## rhombohedral Ga₅Co₂Mn [No. 166]
ML-r2SCAN results
imaginary part of the dielectric constant due to interband transitions at 5 eV: 13.0

## rhombohedral Sc₇Cu₂La₃ [No. 166]
ML-r2SCAN results
imaginary part of the dielectric constant due to interband transitions at 5 eV: 5.25

## tetragonal Sc₈SiS₄ [No. 87]
ML-r2SCAN results
imaginary part of the dielectric constant due to interband transitions at 5 eV: 5.74

## hexagonal AlCrTi₄C₂ [No. 187]
ML-r2SCAN results
imaginary part of the dielectric constant due to interband transitions at 5 eV: 10.7

## tetragonal Pt₂GaAuLa [No. 107]
ML-r2SCAN results
imaginary part of the dielectric constant due to interband transitions at 5 eV: 7.11

## In2Cu4Sb [Immm]
ML-r2SCAN results
imaginary part of the dielectric constant due to interband transitions at 5 eV: 5.51

## rhombohedral SnHo₂Se [No. 166]
ML-r2SCAN+rVV10 results
imaginary part of the dielectric constant due to interband transitions at 5 eV: 7.39

## Ba2Fe3Ni3Ir4 [P4/mmm]
ML-r2SCAN results
imaginary part of the dielectric constant due to interband transitions at 5 eV: 6.00